Neural-network predictions for possibly hypothetical materials:

* amorphous As54Ge13Se33: an ML model of a learned potential density 4.4 g/cm³
* hafnium titanium selenide (HfTiSe) (Cmmm, orthorhombic): ML-r2SCAN meta-GGA predicted band gap 0.0 eV
* ordered Cs₀.₇₅Rb₀.₂₅O₂(001) (I4̄2m, tetragonal): ML-r2SCAN meta-GGA surface energy 0.2 J/m²
* Bi₂S₃ (100) covered by PbTe (100): ML-r2SCAN+rVV10 with HSE06 band edges valence offset (film less substrate) 1.4 eV
* C12H28O4P2PtS4 (P-1), P migration by the vacancy mechanism, charge: 1, path: the easiest: ML-r2SCAN+rVV10 on a learned potential's paths migration barrier 1.4 eV
* ordered RbMg₅Pb₂In₀.₅Al₀.₅Se₈ (Pm, monoclinic), neutral Pb-site vacancy, Pb-rich chemical potentials: ML-r2SCAN meta-GGA formation energy 0.6 eV
* Hg₀.₆₂₅Zn₀.₃₇₅S₀.₈₁₂₅Te₀.₁₈₇₅/Ga₀.₇₅Al₀.₂₅Sb heterojunction, (001) orientation, at the in-plane lattice constant of Zn₀.₀₆₂₅Cd₀.₉₃₇₅S: ML-HSE06 with spin–orbit coupling (remark: this method failed a lab check) electron barrier from the first layer into the second 1.1 eV
* InBi₂O₄F (Cm, monoclinic): ML-r2SCAN meta-GGA hole mass 2.0 m_e